Approximate values: calculated results with some random noise added.

The approximate DFT-r2SCAN functional places the binding energy of the complex for (B_Si–F_O)^{0} from B_Si^{-} + F_O^{+} (positive if bound) for the complex formed by O-site F and Si-site B in α-quartz O2Si at 3.21 eV.
Note that the approximate DFT-HSE06 binding energy of the complex for (Al_Hf–Si_Hf)^{-} from Al_Hf^{-} + Si_Hf^{0} (positive if bound) for the complex formed by Hf-site Si and Hf-site Al in HfO4Zr (Pc, #7, an ordered alloy) is about 0.94 eV.
The binding energy of the complex for (C_Si–K_i)^{0} from C_Si^{0} + K_i^{0} (positive if bound) obtained with approximate DFT-r2SCAN for the complex formed by interstitial K and Si-site C in quartz (O2Si) (P3221, #154) is about 2.40 eV.
The approximate DFT-HSE06 result for the binding energy of the complex for (Ge_Al–Ge_Al)^{2+} from Ge_Al^{+} + Ge_Al^{+} (positive if bound) of Ge on Al's site next to Ge on Al's site in wurtzite AlN (P63mc) is -0.48 eV.
The approximate PBE0 value of the binding energy of the complex for (Ti_Hf–Y_Hf)^{3-} from Ti_Hf^{2-} + Y_Hf^{-} (positive if bound) for the complex formed by Hf-site Y and Hf-site Ti in HfO4Zr (Pc, #7, an ordered alloy) is about -0.1 eV.
In the case of C on O's site next to Cl on O's site in beta-Ga2O3 (C2/m), the binding energy of the complex for EF at the CBM (positive if bound) from approximate DFT-HSE06 is about 1.38 eV.
For the binding energy of the complex for EF at midgap (positive if bound) for the complex formed by the Ga vacancy and Zn-site Mg in GaInO4Zn (P2/m, #10, an ordered alloy) (remark: the host may rearrange around Mg_Zn–v_Ga(0); the host may rearrange around v_Ga(0); v_Ga can rearrange into a lower defect), the approximate DFT-HSE06 value is 0.3 eV.
Q: What is the approximate PBE0 binding energy of the complex for (V_Hf–V_O)^{+} from V_Hf^{-} + V_O^{2+} (positive if bound) for an oxygen–hafnium divacancy in HfO4Zr (Pc, #7, an ordered alloy) (remark: the host may rearrange around v_Hf–v_O(+1); the host may rearrange around v_Hf(-1); v_Hf can rearrange into a lower defect)? A: 1.8 eV.
Based on approximate DFT-HSE06, the binding energy of the complex for EF at midgap (positive if bound) for the complex formed by S-site N and S-site C in 2H-S2W is estimated at 0.6 eV.
This section concerns Li on Be's site next to a vacancy of Be in wurtzite BeO (P63mc) (remark: Li_Be–v_Be can rearrange into a lower defect), whose binding energy of the complex for (Li_Be–V_Be)^{0} from Li_Be^{-} + V_Be^{+} (positive if bound) in approximate DFT-HSE06 is 0.60 eV.
Within the approximate DFT-HSE06 approximation, the binding energy of the complex for (Sr_Hf–Ta_Hf)^{4-} from Sr_Hf^{2-} + Ta_Hf^{2-} (positive if bound) for the complex formed by Hf-site Ta and Hf-site Sr in HfO2 (Pca21, #29) (remark: some electrons of Sr_Hf–Ta_Hf(-4) may be the host's own) takes the value -0.2 eV.
The table lists the approximate DFT-HSE06 binding energy of the complex for (B_C–N_C)^{+} from B_C^{0} + N_C^{+} (positive if bound) for the complex formed by C-site N and C-site B in 4H-CSi as 0.0 eV.
Density functional theory with approximate DFT-HSE06 puts the binding energy of the complex for EF at midgap (positive if bound) for the complex formed by interstitial O and O-site Cl in m-O2Zr at 1.30 eV.
The approximate DFT-r2SCAN functional places the binding energy of the complex for (Zr_Si–K_i)^{+} from Zr_Si^{0} + K_i^{+} (positive if bound) for the complex formed by interstitial K and Si-site Zr in low quartz (O2Si) at 0.2 eV.
